Na3Li3Fe3(AsO4)4 (space group I213) was studied in ML-HSE06, on the structure from r2SCAN+U, where its high-frequency dielectric constant ε∞ equals 2.93. YRhGe₂ (space group Cmcm, orthorhombic) was studied in ML-DFT (PBEsol), where its G equals 34.4 GPa. Within ML-DFT (r2SCAN), NaP₄N₇ (001) (space group C2/c, monoclinic) is found to have an ionisation energy of 6.07 eV. Within ML-RPBE, InMo₂N₃ (100) (space group I4₁/amd, tetragonal) is found to have an adsorption energy of atomic nitrogen at the GGA-RPBE level of 0.37 eV. Within ML-DFT (r2SCAN), YCu₄Sn (110) (space group F-43m, cubic) is found to have a workfunction of 4.10 eV. Within ML-r2SCAN+rVV10, La₂BaP₄ (112) (space group P-4m2, tetragonal) is found to have a workfunction of 3.28 eV. Within ML-DFT (r2SCAN), Ca₃ZnTe₂O₉ (space group P-3m1, trigonal) is found to have an estimated VBM–CBM gap of 0.00 eV. NiSbO₄ (space group P2₁/c, monoclinic) was studied in ML-DFT (r2SCAN), where its bulk modulus equals 193 GPa.